Surrogate-model predictions

1. 4H-SiC in P63mc, Se on Si's site next to Te on Si's site: ML-estimated HSE06 E_b (E_F at the VBM, > 0 is attractive) -1.9 eV
2. GaN, (Niᵢ + K_Ga) complex: ML-estimated HSE06 E_b ((K_Ga–Niᵢ)⁺¹ formed from K_Ga⁰ + Niᵢ⁺¹, > 0 is attractive) 1.64 eV
3. sapphire (Al₂O₃), (Fe_Al + C_O) complex: estimated HSE06 E_b ((C_O–Fe_Al)⁺⁶ formed from C_O⁺⁶ + Fe_Al⁰, > 0 is attractive) 0.63 eV
4. diamond (C), (Va_C + Sc_C) complex: estimated HSE06 E_b (neutral defects, > 0 is attractive) 8.62 eV
5. monoclinic Ga₂O₃, (Ti_Ga + Ti_Ga) complex: ML-predicted HSE06 E_b (neutral defects, > 0 is attractive) 0 eV
6. zircon-type HfSiO₄, (Ge_Si + Be_Si) complex: ML-HSE06 E_b ((Be_Si–Ge_Si)⁻¹ formed from Be_Si⁻¹ + Ge_Si⁰, > 0 is attractive) 0.09 eV
7. InP, (P_In + Ca_In) complex: ML-estimated HSE06 E_b ((Ca_In–P_In)⁰ formed from Ca_In⁻¹ + P_In⁺¹, > 0 is attractive) 0.51 eV
8. monoclinic HfZrO₄ in Pc, (Ge_Zr + C_Zr) complex, an ordered alloy: estimated HSE06 E_b ((C_Zr–Ge_Zr)⁻⁶ formed from C_Zr⁻⁴ + Ge_Zr⁻², > 0 is attractive) -0.11 eV
9. bixbyite In₂O₃ in Ia3̄, (Naᵢ + Nᵢ) complex: estimated HSE06 E_b (neutral defects, > 0 is attractive) 1.21 eV
10. monoclinic HfO2 in P21/c, C on O's site next to Mo on Hf's site: estimated HSE06 E_b (E_F at the CBM, > 0 is attractive) -0.42 eV
11. tetragonal ZrSiO₄ in I4₁/amd, (Cl_O + Ba_Zr) complex: surrogate HSE06 E_b ((Ba_Zr–Cl_O)⁺² formed from Ba_Zr⁺¹ + Cl_O⁺¹, > 0 is attractive) 0.55 eV
12. quartz (SiO₂) in P3₂21, (C_Si + Br_O) complex: ML-HSE06 E_b ((Br_O–C_Si)⁺² formed from Br_O⁺¹ + C_Si⁺¹, > 0 is attractive) 0.65 eV
13. zinc-blende AlAs in F-43m, C on As's site next to Mo on Al's site: estimated HSE06 E_b ((C_As–Mo_Al)⁻¹ formed from C_As⁻¹ + Mo_Al⁰, > 0 is attractive) 0.21 eV
14. 2H-WS2 in P63/mmc, Ca on W's site next to O on S's site: ML-HSE06 E_b (E_F at midgap, > 0 is attractive) 0.8 eV
15. ZnO, (Nᵢ + Li_Zn) complex: ML-predicted HSE06 E_b ((Li_Zn–Nᵢ)⁺² formed from Li_Zn⁰ + Nᵢ⁺², > 0 is attractive) 1.93 eV
16. CuAu-I ordered InGaAs₂ in P4̄m2, (S_As + Na_Ga) complex, an ordered alloy: ML-estimated HSE06 E_b (E_F at midgap, > 0 is attractive) 1.17 eV
17. cubic Y₂O₃, (Feᵢ + Va_Y) complex: ML-estimated HSE06 E_b ((Va_Y–Feᵢ)⁻¹ formed from Va_Y⁻³ + Feᵢ⁺², > 0 is attractive) 3.73 eV
18. tetragonal GeO₂, (Kᵢ + Sb_Ge) complex: estimated HSE06 E_b ((Sb_Ge–Kᵢ)⁰ formed from Sb_Ge⁺¹ + Kᵢ⁺¹ + 2 e⁻, > 0 is attractive) -0.24 eV
19. monoclinic InGaZnO₄ in P2/m, (Na_Zn + Na_In) complex, an ordered alloy: ML-predicted HSE06 E_b ((Na_In–Na_Zn)⁺¹ formed from Na_In⁺¹ + Na_Zn⁰, > 0 is attractive) 0.79 eV
20. GaAs, (Naᵢ + Cᵢ) complex: ML-predicted HSE06 E_b ((Cᵢ–Naᵢ)⁰ formed from Cᵢ⁻¹ + Naᵢ⁺¹, > 0 is attractive) 0.74 eV
21. beta-Si3N4 in P63/m, Nb on Si's site next to Sn on Si's site: surrogate HSE06 E_b ((Nb_Si–Sn_Si)⁻¹ formed from Nb_Si⁻¹ + Sn_Si⁰, > 0 is attractive) 0.74 eV
22. zinc-blende GaSb in F-43m, P on Sb's site next to Zr on Ga's site: ML-predicted HSE06 E_b ((P_Sb–Zr_Ga)⁺¹ formed from P_Sb⁰ + Zr_Ga⁺¹, > 0 is attractive) 0.13 eV
23. zinc-blende SiGe, (Zn_Si + C_Ge) complex, an ordered alloy: ML-HSE06 E_b ((C_Ge–Zn_Si)⁰ formed from C_Ge⁰ + Zn_Si⁰, > 0 is attractive) 0.49 eV
24. cuprite (Cu₂O), (Coᵢ + Si_O) complex: estimated HSE06 E_b (E_F at the CBM, > 0 is attractive) 0.51 eV